# Estimates from a network trained on simulations for materials that may not exist (not calculations)

Q: What does ML-HSE give for the (001) surface of Sr2MnO4 [I4/mmm] (from the bulk band edges)?
A: The valence band maximum below the vacuum level is 4.60 eV.

Q: What does ML-HSE give for the (100) face of Fe(OH)Cl [No. 62] (from the bulk band edges)?
A: The valence band maximum below the vacuum level is 6.22 eV.

Q: What does ML-r²SCAN give for the (011) surface of Y2Ge4CN6 [P21/c] (from the bulk band edges)?
A: The valence band maximum below the vacuum level is 5.09 eV.

Q: What does ML-r²SCAN+rVV10 give for the (021) face of NaTmCdTe<sub>3</sub> [No. 63] (from the bulk band edges) (remark: 4f levels left out)?
A: The valence band maximum below the vacuum level is 4.95 eV.

Task: estimate the ML-r²SCAN+U result for the (001) face of LaNiBi<sub>3</sub>O<sub>7</sub> [No. 67] (from the bulk band edges).
Answer: valence band maximum below the vacuum level 4.46 eV

Q: What does ML-HSE give for the (110) face of Lu<sub>3</sub>GaO<sub>6</sub> [No. 36] (from the bulk band edges)?
A: The valence band maximum below the vacuum level is 6.38 eV.

Task: estimate the ML-HSE result for the (112) face of Co(SbF<sub>4</sub>)<sub>2</sub> [No. 15] (from the bulk band edges).
Answer: valence band maximum below the vacuum level 7.90 eV

Q: What does ML-r²SCAN give for the (110) surface of Zn3P4S [Pna21] (from the bulk band edges)?
A: The valence band maximum below the vacuum level is 5.25 eV.

Q: What does ML-HSE give for the (110) surface of K2NiGeO4 [Pna21] (from the bulk band edges)?
A: The valence band maximum below the vacuum level is 4.80 eV.

Q: What does ML-r²SCAN+rVV10 give for the (001) face of YNbCo<sub>2</sub>Sb<sub>2</sub> [No. 115] (from the bulk band edges)?
A: The valence band maximum below the vacuum level is 3.46 eV.

Q: What does ML-r²SCAN+rVV10 give for the (221) surface of Cs2CaZnCl6 [Fm-3m] (from the bulk band edges)?
A: The valence band maximum below the vacuum level is 7.37 eV.

Q: What does ML-r²SCAN give for the (11-20) face of Mg<sub>4</sub>Cd<sub>2</sub>SeS<sub>5</sub> [No. 156] (from the bulk band edges)?
A: The valence band maximum below the vacuum level is 5.93 eV.

Q: What does ML-HSE give for the (101) surface of Ca2SnO4 [Pnma] (from the bulk band edges)?
A: The valence band maximum below the vacuum level is 5.92 eV.

Q: What does ML-HSE give for the (110) face of Ba<sub>4</sub>ThAs<sub>4</sub> [No. 137] (from the bulk band edges)?
A: The valence band maximum below the vacuum level is 3.41 eV.

Q: What does ML-HSE give for the (010) surface of Cs6GaBi3 [P21/m] (from the bulk band edges)?
A: The valence band maximum below the vacuum level is 2.17 eV.

Q: What does ML-HSE give for the (010) surface of Sr3Se2S [Cc] (from the bulk band edges)?
A: The valence band maximum below the vacuum level is 5.12 eV.

Q: What does ML-HSE give for the (102) surface of Ba3AlPS7 [Pnma] (from the bulk band edges)?
A: The valence band maximum below the vacuum level is 5.39 eV.

Task: estimate the ML-HSE result for the (10-11) face of C<sub>13</sub>H<sub>22</sub>O [No. 147] (from the bulk band edges).
Answer: valence band maximum below the vacuum level 5.91 eV

Task: estimate the ML-r²SCAN result for the (001) surface of TlCaHfF7 [Cmcm] (from the bulk band edges).
Answer: valence band maximum below the vacuum level 7.55 eV

Q: What does ML-HSE give for the (11-1) surface of SrMgVOSe2 [P21/m] (from the bulk band edges)?
A: The valence band maximum below the vacuum level is 4.28 eV.

Task: estimate the ML-r²SCAN result for the (110) face of Zn<sub>2</sub>SiGeN<sub>4</sub> [No. 31] (from the bulk band edges).
Answer: valence band maximum below the vacuum level 5.64 eV

Q: What does ML-r²SCAN+rVV10 give for the (0001) face of Sr<sub>3</sub>Ag<sub>2</sub>S<sub>4</sub> [No. 166] (from the bulk band edges)?
A: The valence band maximum below the vacuum level is 5.17 eV.

Q: What does ML-r²SCAN+U give for the (111) face of Ca<sub>2</sub>SnVO<sub>6</sub> [No. 14] (from the bulk band edges)?
A: The valence band maximum below the vacuum level is 5.55 eV.

Task: estimate the ML-HSE result for the (001) face of Y<sub>3</sub>Ga<sub>5</sub>S<sub>12</sub> [No. 11] (from the bulk band edges).
Answer: valence band maximum below the vacuum level 7.00 eV

Q: What does ML-r²SCAN give for the (110) face of Pb<sub>2</sub>SnTiO<sub>6</sub> [No. 99] (from the bulk band edges)?
A: The valence band maximum below the vacuum level is 5.76 eV.

Q: What does ML-r²SCAN give for the (001) surface of CuSeO3·2H2O [P212121] (from the bulk band edges)?
A: The valence band maximum below the vacuum level is 6.32 eV.

Q: What does ML-HSE give for the (001) face of SrYGe<sub>4</sub>N<sub>7</sub> [No. 1] (from the bulk band edges)?
A: The valence band maximum below the vacuum level is 5.60 eV.

Task: estimate the ML-HSE result for the (110) surface of SrNbO3F [Pna21] (from the bulk band edges).
Answer: valence band maximum below the vacuum level 7.32 eV

Task: estimate the ML-r²SCAN result for the (110) face of C2AS [No. 19] (from the bulk band edges).
Answer: valence band maximum below the vacuum level 6.94 eV

Task: estimate the ML-HSE result for the (210) face of Zn<sub>3</sub>C<sub>2</sub>O<sub>7</sub> [No. 111] (from the bulk band edges).
Answer: valence band maximum below the vacuum level 8.10 eV

Q: What does ML-HSE give for the (02$\bar{2}$1) surface plane of trigonal UFr$_2$Cl$_6$ [P$\bar{3}$m1, trigonal] (from the bulk band edges)?
A: The valence band maximum below the vacuum level is 6.68 eV.

Task: estimate the ML-r²SCAN result for the (1110) face of Li<sub>4</sub>Zn<sub>9</sub>Cd<sub>6</sub>Se<sub>3</sub>S<sub>14</sub> [No. 119] (from the bulk band edges).
Answer: valence band maximum below the vacuum level 6.08 eV